Please note that all values here are machine-learned estimates of the indicated method's results, not actual calculations or measurements. Some random noise has been added.

ML-estimated r2SCAN predicts the energy of segregation (dopant at the optimal interface site minus dopant in the semiconductor) for a single Li interstitial at the boundary between Si(001) and a film of amorphous Ba0.8La0.2O1.1 (remark: an idealized interface; a learned potential made the glass) to be -0.2 eV.
In ML-estimated r2SCAN, the interfacial segregation energy (energy at the preferred interface site, taking the semiconductor interior as zero) associated with an interstitial Zn atom at the plane of contact between HfW2 and Si(110) (remark: an idealized interface) is -1.7 eV.
Checked the ML-estimated r2SCAN interface segregation energy (lowest-energy interface site minus semiconductor bulk site) for the Cu/Ge(110) heterointerface hosting W at an interstitial site (remark: an idealized interface) and got about -2.02 eV.
Next is substitutional P on the Ge site at the plane of contact between Cu and Ge(110) (remark: an idealized interface), where ML-estimated r2SCAN puts the dopant segregation energy at about -1.2 eV.
Estimated interfacial dopant segregation energy for Ge on a host lattice site at the buried interface of Ni3Ge-covered Si(110) (remark: an idealized interface) (ML-estimated r2SCAN): 0.02 eV.
This section concerns an extra Na atom between lattice sites at the plane of contact between amorphous Ti0.6Zn0.4O1.6 and SiGe(001) (remark: an idealized interface; a learned potential made the glass), whose bulk-to-interface segregation energy in ML-estimated r2SCAN is -3.21 eV.
With the ML-estimated r2SCAN functional, the segregation energy (dopant energy at the best interface site minus that inside the semiconductor) for the Mn interstitial at the plane of contact between HfSi2 and SiGe(001) (remark: an idealized interface) works out to -2.9 eV.
For the dopant segregation energy (best interface site relative to the semiconductor interior, negative if the interface is preferred) for the GdSi2 (ThSi2 type)/Si(110) interface with a single Mg atom replacing Si (remark: an idealized interface), the ML-estimated r2SCAN value is about -2.9 eV.
ML-estimated r2SCAN predicts the interface segregation energy (referenced to the dopant inside the semiconductor, negative if the best interface site attracts it) for a single H interstitial at the plane of contact between Rh2Ge (Co2Si type) and Si(001) (remark: an idealized interface) to be about -1.2 eV.
Q: What is the ML-estimated r2SCAN dopant segregation energy for interstitial Cl at an interface site in the amorphous Al0.9Mg0.1O1.45/SiGe(001) stack (remark: an idealized interface; a learned potential made the glass)? A: -3.20 eV.
